Estimates for ideal, clean interfaces

P-3m1 Sc2C(0001) on Pnma Cr3C2(001) by surrogate r2SCAN+rVV10 => work of separation W<sub>sep</sub> 3.55 J m⁻²
CuAu(101) on YB-ended YB2(11−21) (aluminium diboride structure) by surrogate r2SCAN+rVV10 (remark: this method has passed no lab check, and failed one on pairs that react) => work of separation W<sub>sep</sub> 2.51 J m⁻²
Pm-3m YAg(100)/Fm-3m NdSe(100) by surrogate r2SCAN+rVV10 => work of separation W<sub>sep</sub> 1.36 J m⁻²
P-3m1 Co<sub>2</sub>AlSi<sub>2</sub>(0001)/Fm-3m Li<sub>3</sub>Sb(100) by surrogate r2SCAN+rVV10 (remark: this method failed a lab check: work of separation) => work of separation W<sub>sep</sub> 1.44 J m⁻²
C2/m NbAs<sub>2</sub>(001)/Cmc2<sub>1</sub> K<sub>2</sub>Se<sub>3</sub>(110) by surrogate r2SCAN+rVV10 (remark: this method failed a lab check: work of separation) => work of separation W<sub>sep</sub> 1.41 J m⁻²
I4/m Ti<sub>5</sub>Se<sub>4</sub>(100)/Pm-3m LuPd(100) by surrogate r2SCAN+rVV10 => work of separation W<sub>sep</sub> 1.54 J m⁻²
Pm-3m PdCu<sub>3</sub>(100)/Cmcm HfSi<sub>2</sub>(010) by surrogate r2SCAN+rVV10 => work of separation W<sub>sep</sub> 4.39 J m⁻²
Pm-3m LaMg(100)/I4/mcm Mo<sub>2</sub>B(211) by surrogate r2SCAN+rVV10 => work of separation W<sub>sep</sub> 2.91 J m⁻²
Pm-3m NbIr<sub>3</sub>(100)/P-3m1 CaCd<sub>2</sub>P<sub>2</sub>(10-11) by surrogate r2SCAN+rVV10 (remark: this method failed a lab check: work of separation) => work of separation W<sub>sep</sub> 2.81 J m⁻²
I4/mcm Fe<sub>2</sub>B(001)/I4<sub>1</sub>/a ZrGeO<sub>4</sub>(001) by surrogate r2SCAN+rVV10 (remark: this method failed a lab check: work of separation) => work of separation W<sub>sep</sub> 2.01 J m⁻²
C2/m NbSb<sub>2</sub>(10-1)/P-31m Ta<sub>2</sub>N(0001) by surrogate r2SCAN+rVV10 => work of separation W<sub>sep</sub> 2.73 J m⁻²
Pnma HfSi(001)/Fm-3m NdSb(100) by surrogate r2SCAN+rVV10 => work of separation W<sub>sep</sub> 1.41 J m⁻²
Pnma PdSi(011)/Fm-3m ScSb(100) by surrogate r2SCAN+rVV10 => work of separation W<sub>sep</sub> 1.31 J m⁻²
Im-3m Nb(110)/F-43m YNiBi(110) by surrogate r2SCAN+rVV10 (remark: this method failed a lab check: work of separation) => work of separation W<sub>sep</sub> 2.96 J m⁻²
R-3m Ca<sub>2</sub>Pt<sub>3</sub>O<sub>8</sub>(0001)/Immm Na<sub>2</sub>PtO<sub>2</sub>(011) by surrogate r2SCAN+rVV10 => work of separation W<sub>sep</sub> 1.47 J m⁻²
P2/c InTaO<sub>4</sub>(010)/P4<sub>2</sub>/nmc HfO<sub>2</sub>(001) by surrogate r2SCAN+rVV10 => work of separation W<sub>sep</sub> 2.68 J m⁻²
Cmcm SrSn(010) on P42/mnm TaO2(100) by surrogate r2SCAN+rVV10 => work of separation W<sub>sep</sub> 1.18 J m⁻²
P6<sub>3</sub>/mmc AuSn(10-10)/R-3m Ca<sub>2</sub>AsI(0001) by surrogate r2SCAN+rVV10 (remark: this method failed a lab check: work of separation) => work of separation W<sub>sep</sub> 0.23 J m⁻²
I-42d MgGeP<sub>2</sub>(001)/Fd-3m ZnGa<sub>2</sub>O<sub>4</sub>(100) by surrogate r2SCAN+rVV10 => work of separation W<sub>sep</sub> 2.47 J m⁻²
P6322 Ni3N(10-11) on Pm-3m BaZrO3(100) by surrogate r2SCAN+rVV10 (remark: this method failed a lab check: work of separation) => work of separation W<sub>sep</sub> 2.39 J m⁻²
Fm-3m TbAs(100)/I-4 ZnAl<sub>2</sub>Te<sub>4</sub>(100) by surrogate r2SCAN+rVV10 (remark: this method failed a lab check: work of separation) => work of separation W<sub>sep</sub> 0.33 J m⁻²
Fm-3m Pt(100)/P4/mmm Ba<sub>2</sub>Nb<sub>5</sub>O<sub>9</sub>(001) by surrogate r2SCAN+rVV10 => work of separation W<sub>sep</sub> 2.22 J m⁻²
Pm-3m VIr<sub>3</sub>(111)/P4/mbm Nb<sub>3</sub>Si<sub>2</sub>(110) by surrogate r2SCAN+rVV10 => work of separation W<sub>sep</sub> 5.18 J m⁻²
I-42d ZnSnP<sub>2</sub>(100)/F-43m ZnS(100) by surrogate r2SCAN+rVV10 => work of separation W<sub>sep</sub> 0.87 J m⁻²
Im-3m Nb(110)/Pm-3m Fe<sub>4</sub>N(111) by surrogate r2SCAN+rVV10 => work of separation W<sub>sep</sub> 4.53 J m⁻²
C2/c Al<sub>2</sub>Ge<sub>2</sub>O<sub>7</sub>(110)/P-3m1 MgBe<sub>2</sub>N<sub>2</sub>(0001) by surrogate r2SCAN+rVV10 => work of separation W<sub>sep</sub> 1.23 J m⁻²
Pm-3m Cu<sub>3</sub>Au(111)/P6/mmm MgB<sub>2</sub>(10-10) by surrogate r2SCAN+rVV10 => work of separation W<sub>sep</sub> 2.9 J m⁻²
Cmcm Zr<sub>3</sub>AlN(010)/P6<sub>3</sub>/mmc Nb<sub>4</sub>AlC<sub>3</sub>(0001) by surrogate r2SCAN+rVV10 => work of separation W<sub>sep</sub> 3.88 J m⁻²
I-42d CuBS<sub>2</sub>(101)/Pa-3 MgTe<sub>2</sub>(100) by surrogate r2SCAN+rVV10 => work of separation W<sub>sep</sub> 0.69 J m⁻²
R-3m Bi(0001) on I4/mmm Sr3Ti2O7(001) by surrogate r2SCAN+rVV10 (remark: this method failed a lab check: work of separation) => work of separation W<sub>sep</sub> 0.37 J m⁻²
R-3m BaTiF6(01-12) on Fm-3m RbI(100) by surrogate r2SCAN+rVV10 => work of separation W<sub>sep</sub> 0.28 J m⁻²
Pm-3m HoTl(110) on Fm-3m ThN(100) by surrogate r2SCAN+rVV10 => work of separation W<sub>sep</sub> 1.85 J m⁻²